Surrogate-model predictions

According to ML-predicted HSE06, the 1NN complex of substitutional Ag on the Al site with the Cd-on-Al substitution in α-Al2O3 has a binding energy of the pair in charge state +1 of 0.47 eV.

According to ML-HSE06, one Nb atom in place of a host Zr atom and Li at a site normally held by Zr side by side in baddeleyite (ZrO2) has a binding energy (positive if they attract) (between neutral defects) of 3.11 eV.

At the ML-predicted HSE06 level, a nearest-neighbor pair of a Si_O substitution and a Sc_Hf substitution in Hf0.5Zr0.5O2 in hafnia's polar orthorhombic form, with Hf and Zr in alternate (001) planes shows a binding energy of the complex formed via Sc_Hf(-1) + Si_O(+6) → Sc_Hf–Si_O(+5) of 1.85 eV.

According to ML-predicted HSE06, a Be_Si substitution paired with a N_i interstitial in 3C-SiC (remark: shallow levels aren't counted) has a thermodynamic +2/+1 level above the valence band of 0.09 eV.